Estimates, from a fitted model

Columns: ML-estimated index of refraction; ML-estimated mean atomic volume [Å³/atom]; ML-estimated static dielectric constant; ML-estimated polycrystalline shear modulus [gigapascals]
Rb2CuBr4H4O2 1.71, 20, 5.5, 7.1
Zn0.38Sr0.062Ni0.248Ba0.31F2 1.50, 13.5, 9, 30
Dy6ZnO10 1.95, 14.2, 14, 66
Sc3Al5O12 1.86, 9.9, 12, 120
B6Te10Pb 3.39, 26, 14, 15
Al2Si2O7 1.64, 10.6, 6.3, 90
CdN2H6Cl1.6F0.4 1.63, 11.8, 6.5, 10
RbZnCl3 1.61, 28, 6.7, 7.9
K2GeCl6 1.67, 26, 6.7, 7.3
DySe3Rh 4.07, 21, 20, 42
Sr(BrO3)2 1.69, 16.4, 6.9, 16
orthorhombic Ce2GeSO4 (Pbcm) 2.09, 15.8, 16, 49
RbNa2Zn3P4ClO14 1.58, 14.1, 7.1, 26
Pr2RbAgC2O5 1.95, 16.1, 13, 31
C2/m ZrNb2O7 2.24, 13.8, 38, 61
V3FeSe3Br11 2.47, 29, 6.6, 7.2
BeGa2O4 1.88, 9.2, 10, 110
RbBe2BS3F2 1.76, 18.3, 5.9, 20
BaEu6Ge3B6H2O26 1.86, 11.2, 11, 59
cubic Ag2Zn2(SO4)3 (P213) 1.69, 12.4, 8.0, 25
PH4VO3 1.83, 9.8, 6.1, 22
Bi3Al5O12 2.05, 12.0, 13, 71
C2/c TlAlTe2 3.29, 31, 24, 14
cubic HfTl2F6 (Fm-3m) 1.66, 17.8, 17, 10